These calculated values have been blurred a little, so none is exact.

The approximate HSE06 hybrid DFT data give the metastable trap level E_t − E_v (-1/0) for the Vac_Ti–Hᵢ pair in rutile TiO₂ (remark: sensitive to the host's soft mode; the host may rearrange around v_Ti–H_i(0)) as 1.32 eV.
According to approximate PBE0, the metastable trap level E_t − E_v (-2/-1) for the N_O–Y_Hf pair in o-HfO₂ (Pca2₁) equals 2.57 eV.
Approximate r2SCAN meta-GGA metastable trap level E_t − E_v (+1/+2) for F on O's site next to F on O's site in ZrSiO4 (I41/amd): 4.3 eV.
Next is the Ga_Zr–La_Zr pair in monoclinic ZrO₂ (P2₁/c), where approximate HSE06 hybrid DFT puts the metastable trap level E_t − E_v (-2/-1) at 1.40 eV.
